Learned estimates of DFT results for materials that may not exist (not first-principles results):

Calculations on CoNiSc$_2$ (Fm-3m) with ML-DFT-r2SCAN yield an interband ε2 (2 eV) of 12.9.
With ML-DFT-r2SCAN, we obtain for SnGa$_3$Au$_4$ (Pmm2) a reflectance (633 nm) of 77.7 %.
With ML-r2SCAN+rVV10 shifted to the HSE06 gap, we obtain for C$_{17}$H$_{22}$Sb$_2$O$_2$ (P1) a Abbe number of 21.8.
Calculations on Na$_2$Ni$_3$As$_2$O$_{10}$H$_2$ (C2/m) with ML-r2SCAN+U yield a magnetisation of 0.005 T.